Machine-learning estimates, not calculations

## alpha-Al2O3 in R-3c, complex of Be at an Al site and a Zn atom occupying an Al site
estimated HSE06 results
remark: shallow levels aren't counted
distance of the -1/-2 level below the conduction band: 6.26 eV

## baddeleyite-type HfO2, complex of I in place of one O atom and interstitial Na
estimated HSE06 results
remark: shallow levels aren't counted
ε(+4/+2) referenced to the valence band edge: 0.95 eV

## silicon, interstitial Co next to a N interstitial
ML-HSE06 results
remark: shallow levels aren't counted
thermodynamic charge transition level (+1/0) from the valence band: 0.19 eV

## rutile GeO2, W on Ge's site next to a vacancy of O
ML-estimated HSE06 results
remark: shallow levels aren't counted
transition level above valence band (+2/+1): 2.47 eV

## monoclinic ZrO2, Hf on Zr's site next to W on Zr's site
ML-estimated HSE06 results
remark: shallow levels aren't counted
energy of the +2/+1 transition below the conduction band bottom: 2.27 eV

## wurtzite GaN in P63mc, vacancy of Ga next to interstitial vanadium (V, which isn't a vacancy)
ML-estimated hybrid DFT (HSE06) results
binding energy Eb for V_{Ga}⁻ + vanadiumᵢ²⁺ ⇌ (V_{Ga}–vanadiumᵢ)⁺ (positive means attraction): 5.1 eV

## bixbyite In2O3 in Ia-3, Zn atom occupying an In site beside a Be atom occupying an In site
estimated HSE06 results
remark: shallow levels aren't counted
transition level below conduction band (+1/0): 1.71 eV

## zinc-blende ZnTe, interstitial Ru atoms, q = +1
estimated HSE06 results
long-range migration barrier: 0.78 eV

## zinc-blende ZnS, first-neighbour pair formed by Mo occupying one Zn site and a vacancy left by a missing S atom
surrogate HSE06 results
binding energy (positive if they attract) (between neutral defects): 1.09 eV

## zinc-blende BAs, nearest-neighbor pair of an iron interstitial and a boron vacancy
ML-predicted HSE06 results
binding energy with the Fermi level at mid-gap: 2.66 eV

## ZnSe in F-43m, Ru in interstitial configuration [0], zinc-blende
ML-estimated r2SCAN results
migration enthalpy: 0.89 eV

## zircon, ZrSiO4, Sr_Zr-Ta_Zr complex
ML-estimated HSE06 results
remark: shallow levels aren't counted
-2/-3 charge-state transition energy above the VBM: 6.4 eV